Estimated by a model fitted to DFT

We ran ML-estimated r2SCAN+rVV10 on inverse perovskite Ti₃InN(100) on a hexagonal AgCoO₂(10-10) substrate (remark: this method failed a lab check: work of separation) and found that its work of separation (WoS) is 3.4 J/m^2.
We ran ML-estimated r2SCAN+rVV10 on P63/mmc LiO(11-20) on Pm-3m CsBr(110) and found that its work of separation (WoS) is 0.7 J/m^2.